| Crystal | Space group | Case | Theory | Ionization energy [eV] |
|---|---|---|---|---|
| Zn2Sn3O8 | P63mc | (10-10) surface | ML-r2SCAN+D4 | 6.85 |